Values estimated by a neural network for known or invented materials

ML-r²SCAN run on Al with Au in solid solution (700 K) finished: free energy of solute segregation to grain boundaries = -0.44 eV
ML-r²SCAN run on Ir with P in solid solution (550 K) finished: free energy of solute segregation to grain boundaries = -1.79 eV
ML-r²SCAN run on Rh with C in solid solution (400 K) finished: free energy of solute segregation to grain boundaries = -0.79 eV
ML-r²SCAN run on Pd with S in solid solution (600 K) finished: free energy of solute segregation to grain boundaries = -1.08 eV
ML-r²SCAN run on Co with Be in solid solution (850 K) finished: free energy of solute segregation to grain boundaries = -0.31 eV
ML-r²SCAN run on Ta with F in solid solution (600 K) finished: free energy of solute segregation to grain boundaries = -1.43 eV
ML-r²SCAN run on Pd in Ru at 700 K finished: free energy of solute segregation to grain boundaries = -0.38 eV
ML-r²SCAN run on Ru with Sc in solid solution (650 K) finished: free energy of solute segregation to grain boundaries = -0.56 eV
ML-r²SCAN run on Ni with Hf in solid solution (600 K) finished: free energy of solute segregation to grain boundaries = -0.90 eV
ML-r²SCAN run on Co with Zn in solid solution (400 K) finished: free energy of solute segregation to grain boundaries = -0.16 eV
ML-r²SCAN run on Mo with Re in solid solution (800 K) finished: free energy of solute segregation to grain boundaries = -0.28 eV
ML-r²SCAN run on Ni with K in solid solution (550 K) finished: free energy of solute segregation to grain boundaries = -2.01 eV
ML-r²SCAN run on Ge in Ni at 400 K finished: free energy of solute segregation to grain boundaries = -0.39 eV
ML-r²SCAN run on Cu with As in solid solution (450 K) finished: free energy of solute segregation to grain boundaries = -0.63 eV
ML-r²SCAN run on Ag with Sr in solid solution (600 K) finished: free energy of solute segregation to grain boundaries = -0.90 eV
ML-r²SCAN run on Al with P in solid solution (700 K) finished: free energy of solute segregation to grain boundaries = -0.57 eV
ML-r²SCAN run on Au with K in solid solution (600 K) finished: free energy of solute segregation to grain boundaries = -0.96 eV
ML-r²SCAN run on N in Al at 850 K finished: free energy of solute segregation to grain boundaries = -0.32 eV
ML-r²SCAN run on Ir with K in solid solution (800 K) finished: free energy of solute segregation to grain boundaries = -2.09 eV
ML-r²SCAN run on Al with As in solid solution (700 K) finished: free energy of solute segregation to grain boundaries = -0.47 eV
ML-r²SCAN run on Co with Bi in solid solution (650 K) finished: free energy of solute segregation to grain boundaries = -1.06 eV
ML-r²SCAN run on Ni with I in solid solution (900 K) finished: free energy of solute segregation to grain boundaries = -1.30 eV
ML-r²SCAN run on Ru with S in solid solution (550 K) finished: free energy of solute segregation to grain boundaries = -1.68 eV
ML-r²SCAN run on W with Pd in solid solution (750 K) finished: free energy of solute segregation to grain boundaries = -1.48 eV
ML-r²SCAN run on Ni with Mo in solid solution (900 K) finished: free energy of solute segregation to grain boundaries = -0.28 eV
ML-r²SCAN run on Al with Ir in solid solution (400 K) finished: free energy of solute segregation to grain boundaries = -0.63 eV
ML-r²SCAN run on Ni with Mn in solid solution (400 K) finished: free energy of solute segregation to grain boundaries = -0.23 eV
ML-r²SCAN run on Ti with Sb in solid solution (850 K) finished: free energy of solute segregation to grain boundaries = -0.30 eV
ML-r²SCAN run on Cu with Cd in solid solution (500 K) finished: free energy of solute segregation to grain boundaries = -0.51 eV
ML-r²SCAN run on Rh with N in solid solution (550 K) finished: free energy of solute segregation to grain boundaries = -0.91 eV
ML-r²SCAN run on Co with Cl in solid solution (650 K) finished: free energy of solute segregation to grain boundaries = -1.24 eV
ML-r²SCAN run on Cu with Bi in solid solution (900 K) finished: free energy of solute segregation to grain boundaries = -1.00 eV